Surrogate-model predictions for real and hypothetical materials

According to ML-r2SCAN, Bi1 Cd15 [No. 5] has a predicted band gap of 0.0 eV.

According to ML-r2SCAN+rVV10, Bi1 K2 Sb1 Sr2 [No. 99] (temp. 300 K) has an isotopically pure lattice thermal conductivity of 1.1 W/(m K).

At the ML-r2SCAN+rVV10 level, the Pd(100)–SnSe2 monolayer interface shows a unrelaxed work of separation of 2.6 J/m².

At the ML-r2SCAN+rVV10 level, a-GeSiAs (atomic ratio Ge:Si:As = 45:23:32) (remark: a learned potential made the glass) shows a density of 4.7 g/cm³.

According to ML-r2SCAN, the point defect V_Si^0 in C2 Mo1 Si1 [No. 186] (Si-rich growth conditions) has a formation energy of 1.4 eV.

At the ML-r2SCAN+rVV10 with HSE06 band edges level, Fm-3m CaO(100) on P21/c TaON(100) shows a valence offset (film less substrate) of 1.5 eV.

According to ML-r2SCAN+D3, a-AsTe (atomic ratio As:Te = 58:42) (remark: a learned potential made the glass) has a formation energy of 0.1 eV/atom.

According to ML-HSE06, MgHg2Be2Te5 [C2] has a predicted band gap of 2.0 eV.

According to ML-RPBE, a (0001) slab of Fe1 Ir2 Ru2 [No. 166] has an adsorption energy of N by RPBE of -0.1 eV.

According to ML-r2SCAN, Gd1 In1 La1 O7 Sc1 Sr1 [No. 12] has a hole mass of 2.0 m_e.

According to ML-HSE06, Ni on Be's site in Ag2BeSiSe4 [I-4] (remark: further charges may be stable) has a transition level above valence band (0/-1) of 1.7 eV.

At the ML-r2SCAN+rVV10 level, a-B–Al–Mg–O (29.9 at.% B, 6.5 at.% Al, 4.5 at.% Mg and 59.1 at.% O) (remark: a learned potential made the glass) shows a density of 2.2 g/cm³.

According to ML-r2SCAN+rVV10 with HSE06 band edges, Pnma PtSi(100) on F-43m BeS(110), fit 3 (remark: this method failed a lab check) has an electron barrier of 1.8 eV.

According to ML-r2SCAN, Fe1 Zn11 Zr1 [No. 12] has a predicted band gap of 0.0 eV.

According to ML-r2SCAN+D3, a-InGeSeS (atomic ratio In:Ge:Se:S = 18:23:47:12) (remark: a learned potential made the glass) has a formation energy of -0.4 eV/atom.

According to ML-HSE06, the point defect V_Ge in Ge2 Se4 Sn1 Zn1 [No. 121] (remark: further charges may be stable) has a transition level above valence band (0/-1) of 0.0 eV.

According to ML-r2SCAN+rVV10 with HSE06 band edges, the point defect Y_Sc in Ag1 Sc1 Se3 Y1 [No. 63] (remark: further charges may be stable) has a transition level above valence band (+1/0) of 0.1 eV.

At the ML-r2SCAN+rVV10 with HSE06 band edges level, the Pt(001)/WO3(−101) interface shows an electron barrier of 0.1 eV.

At the ML-r2SCAN level, In4 Rh5 Ta1 [No. 123] shows a plasma frequency of 4.4 eV.

According to ML-r2SCAN+rVV10 with HSE06 band edges, the point defect F_i in F4 O2 S1 Se1 [No. 7] (defect formation energy minimized over growth conditions) (remark: further charges may be stable) has a formation energy with Fermi level in mid gap of 0.7 eV.

At the ML model of a calculation of effective masses (r2SCAN on HSE06+D3's structure, without spin-orbit coupling) level, CaBi2S4 [R-3m] shows a mean hole mass of 0.9 mₑ.

According to ML-r2SCAN, the point defect V_O^0 in Al1 O6 Sc3 [No. 148] (O-rich growth conditions) has a formation energy of 7.0 eV.

At the ML-r2SCAN+rVV10 level, Bi1 Cu1 Sr1 Te3 [No. 15] shows an electron effective mass of 0.3 m_e.

At the ML-r2SCAN+rVV10 level, Pnma Sb2S3(100) on P-3m1 SnS2(0001) (remark: this method failed a lab check) shows a work of separation of 0.2 J/m².